Rough figures, taken from calculations and perturbed at random

- diamond cubic Si (Fd-3m), P on Si's site next to P on Si's site: approximate HSE06 binding energy of the complex (P_Si^{+1} + P_Si^{+1} -> (P_Si-P_Si)^{+2}, energy released on pairing) -0.64 eV
- wurtzite GaN (P63mc), Fe on Ga's site next to Sc on Ga's site: approximate HSE06 binding energy of the complex (Fe_Ga^{0} + Sc_Ga^{0} -> (Fe_Ga-Sc_Ga)^{0}, energy released on pairing) 0.47 eV
- zircon (ZrSiO4), F atom occupying an O lattice site complexed with a F atom occupying an O lattice site: approximate HSE06 (remark: the host may rearrange around F_O–F_O(-1)) double acceptor level (-1/-2) above Ev 5.58 eV
- h-BN (P63/mmc), C on B's site next to a vacancy of N: approximate HSE06 (remark: C_B–v_N can rearrange into a lower defect) binding energy of the complex (C_B^{+1} + Vac_N^{0} -> (C_B-Vac_N)^{+1}, energy released on pairing) 1.17 eV
- zinc-blende GaAs, Si atom occupying an As lattice site complexed with a Si atom occupying an As lattice site: approximate HSE06 acceptor level (0/-1) below Ec 1.36 eV
- monoclinic HfO2, O vacancy defect complexed with a Ti atom occupying a Hf lattice site: approximate HSE06 binding energy of the complex (neutral defects, energy released on pairing) 0.64 eV
- 4H-SiC, Ti atom occupying a Si lattice site complexed with a N atom occupying a C lattice site: approximate HSE06 binding energy of the complex (N_C^{+1} + Ti_Si^{-1} -> (N_C-Ti_Si)^{0}, energy released on pairing) 1.15 eV
- hafnium zirconium oxide (HfZrO4) (Pc), O vacancy defect complexed with a La atom occupying a Hf lattice site, ordered alloy: approximate HSE06 binding energy of the complex (neutral defects, energy released on pairing) 3.79 eV